Estimates from a network trained on simulations

We ran ML-r2SCAN+rVV10 on the (103) surface of La5Ag4Au in P4/mmm and found that its work function Φ is 3.01 eV.
We ran ML-r2SCAN on a (010) slab of NiCu<sub>2</sub> in Cmcm, orthorhombic and found that its work function Φ is 4.71 eV.
When the (001) surface of Sn5BiTe4 in I4/mmm is calculated with ML-r2SCAN+rVV10, the work function Φ is 4.31 eV.
We ran ML-r2SCAN on the (10-11) surface of Ca2Cu3Y in R-3m and found that its work function Φ is 2.62 eV.
We ran ML-r2SCAN on a (10-11) slab of GaY<sub>6</sub>P in R-3, rhombohedral and found that its work function Φ is 3.09 eV.
When a (101) slab of Ag<sub>2</sub>C<sub>2</sub>Te in C2/c, monoclinic is calculated with ML-r2SCAN, the work function Φ is 4.62 eV.
When a (102) slab of Co<sub>2</sub>LaSi<sub>2</sub> in I4/mmm, tetragonal is calculated with ML-r2SCAN, the work function Φ is 3.84 eV.
We ran ML-r2SCAN on a (01-18) slab of Sn<sub>2</sub>Sb in R-3m, rhombohedral and found that its work function Φ is 4.31 eV.
When a (001) slab of Ir<sub>3</sub>MoIn<sub>5</sub>Sr<sub>6</sub>N<sub>5</sub> in P4mm, tetragonal is calculated with ML-r2SCAN, the work function Φ is 2.36 eV.
When a (112) slab of Ag<sub>3</sub>Cu in P4/nmm, tetragonal is calculated with ML-r2SCAN, the work function Φ is 4.42 eV.
We ran ML-r2SCAN on the (103) surface of YPt2B2C in I4/mmm and found that its work function Φ is 4.23 eV.
We ran ML-r2SCAN on a (01-12) slab of Mg<sub>7</sub>Zn<sub>5</sub> in P-3m1, trigonal and found that its work function Φ is 3.84 eV.
When a (11-24) slab of TaIn<sub>4</sub>Ni<sub>8</sub>Te<sub>8</sub> in P6<sub>3</sub>/mmc, hexagonal is calculated with ML-r2SCAN+rVV10, the work function Φ is 4.45 eV.
We ran ML-r2SCAN+rVV10 on a (031) slab of Y<sub>6</sub>Ge<sub>5</sub>Te<sub>7</sub> in C222, orthorhombic and found that its work function Φ is 4.30 eV.
We ran ML-optB86b-vdW on a (111) slab of Rh<sub>34</sub>Sn<sub>9</sub>Ti<sub>3</sub>S<sub>30</sub> in F-43m, cubic and found that its work function Φ is 4.97 eV.
When a (100) slab of SnHgS in Cmme, orthorhombic is calculated with ML-r2SCAN+rVV10, the work function Φ is 4.19 eV.